A fitted model's guesses for real and hypothetical materials

According to ML-r²SCAN, triclinic GdHf7HO15(001) (P1) has a surface formation energy of 1.27 J/m².
At the ML-r²SCAN, quasi-harmonic to first order level, NbPdGe (P4/nmm) shows an average linear CTE at room temperature (r2SCAN) of 9.5 ×10⁻⁶ K⁻¹.